ML-r²SCAN+rVV10 gives Ag(111) [Fm-3m] with a Cu<sub>3</sub>Al(001) [Pmmn] overlayer, fit 2 (remark: this method failed a lab check) an interface separation energy of 2.40 J/m2.
ML-r²SCAN+rVV10 gives P41212 TeO2(110) on Fm-3m Xe(111), fit 2 (remark: this method failed a lab check) an interface separation energy of 0.16 J/m2.
ML-r²SCAN+rVV10 gives Hf<sub>5</sub>Te<sub>4</sub>(110) [I4/m] with a SrO<sub>2</sub>(001) [I4/mmm] overlayer, fit 2 (remark: this method failed a lab check) an interface separation energy of 3.05 J/m2.
ML-r²SCAN+rVV10 predicts that Bi<sub>2</sub>Se<sub>3</sub>O<sub>10</sub>(100) [C2/c] with a Sr<sub>3</sub>P<sub>4</sub>(010) [Fdd2] overlayer (remark: this method failed a lab check) has an interface separation energy of 1.06 J/m2.
ML-r²SCAN+rVV10 gives Pm-3m ZrRu(100) on Fm-3m LiH(100) (remark: this method failed a lab check) an interface separation energy of 1.92 J/m2.
ML-r²SCAN+rVV10 gives ZnSnSb<sub>2</sub>(110) [I-42d] with a TaSi<sub>2</sub>(0001) [P6<sub>4</sub>22] overlayer (remark: this method failed a lab check) an interface separation energy of 1.59 J/m2.
ML-r²SCAN+rVV10 predicts that Ge(110) [Fd-3m] with a LuN(100) [Fm-3m] overlayer, fit 2 (remark: this method failed a lab check) has an interface separation energy of 0.88 J/m2.
ML-r²SCAN+rVV10 predicts that I4/mcm Ni2B(110) on P63/mmc V2GaC(0001) (remark: this method failed a lab check) has an interface separation energy of 5.25 J/m2.
ML-r²SCAN+rVV10 predicts that GaP(110) [F-43m] with a Li(110) [Im-3m] overlayer (remark: this method failed a lab check) has an interface separation energy of 1.75 J/m2.
ML-r²SCAN+rVV10 gives CoCr<sub>2</sub>O<sub>4</sub>(100) [Fd-3m] with a Ba<sub>2</sub>TiSi<sub>2</sub>O<sub>8</sub>(100) [P4bm] overlayer (remark: this method failed a lab check) an interface separation energy of 1.99 J/m2.
ML-r²SCAN+rVV10 gives CuInS<sub>2</sub>(110) [I-42d] with a Te<sub>2</sub>SO<sub>7</sub>(010) [Pmn2<sub>1</sub>] overlayer (remark: this method failed a lab check) an interface separation energy of 0.21 J/m2.
ML-r²SCAN+rVV10 predicts that P63/mmc Ru(10-10) on R-3m Bi2Te3(0001) (remark: this method failed a lab check) has an interface separation energy of 2.21 J/m2.
ML-r²SCAN+rVV10 predicts that BaSiO<sub>3</sub>(001) [P2<sub>1</sub>2<sub>1</sub>2<sub>1</sub>] with a SiC<sub>2</sub>N<sub>4</sub>(100) [Pn-3m] overlayer (remark: this method failed a lab check) has an interface separation energy of 1.06 J/m2.
ML-r²SCAN+rVV10 gives Ca(111) [Fm-3m] with a NiAl(110) [Pm-3m] overlayer, fit 2 (remark: this method failed a lab check) an interface separation energy of 2.01 J/m2.
ML-r²SCAN+rVV10 predicts that P63/mmc Cr2AlC(0001) on R-3c IrF3(0001) (remark: this method failed a lab check) has an interface separation energy of 4.05 J/m2.
ML-r²SCAN+rVV10 gives I4mm BaSrTi2O6(100) [perovskite (110)] on Cc Cu2SiSe3(010) (remark: this method failed a lab check) an interface separation energy of 1.31 J/m2.
ML-r²SCAN+rVV10 gives K<sub>2</sub>PtS<sub>2</sub>(011) [Immm] with a MoTe<sub>2</sub>(0001) [P6<sub>3</sub>/mmc] overlayer (remark: this method failed a lab check) an interface separation energy of 0.33 J/m2.
ML-r²SCAN+rVV10 predicts that Ag(111) [Fm-3m] with a Cr<sub>3</sub>Si(100) [Pm-3n] overlayer (remark: this method failed a lab check) has an interface separation energy of 2.56 J/m2.
ML-r²SCAN+rVV10 predicts that P-3m1 PdTe2(0001) on P-3m1 Mg3Sb2(0001) (remark: this method failed a lab check) has an interface separation energy of 0.71 J/m2.
ML-r²SCAN+rVV10 predicts that Pm-3m FeRh(100) on F-43m GaN(110) (remark: this method failed a lab check) has an interface separation energy of 2.69 J/m2.
ML-r²SCAN+rVV10 predicts that Fm-3m Pt(110) on R-3m HgIn(01-12) (remark: this method failed a lab check) has an interface separation energy of 3.37 J/m2.
ML-r²SCAN+rVV10 gives P63/mmc Ta4AlC3(0001) on I41/a SrZnF4(001) (remark: this method failed a lab check) an interface separation energy of 1.73 J/m2.
ML-r²SCAN+rVV10 predicts that Ba<sub>2</sub>ZnN<sub>2</sub>(001) [I4/mmm] with a BiGaO<sub>3</sub>(001) [Pcca] overlayer (remark: this method failed a lab check) has an interface separation energy of 0.96 J/m2.
ML-r²SCAN+rVV10 predicts that Pnma IrSi(010) on P42/mnm ZnF2(110) (remark: this method failed a lab check) has an interface separation energy of 0.98 J/m2.